YB12/O-terminated diamond(001) Schottky contact; ML-r2SCAN; energy per unit interface area: -3.54 J/m^2
NiGa on BeTe(001); ML-r2SCAN; energy per unit interface area: 1.01 J/m^2